ML-r2SCAN meta-GGA predicts that Ag3Cr4S8 (R3m) has a magnetisation of 0.457 T.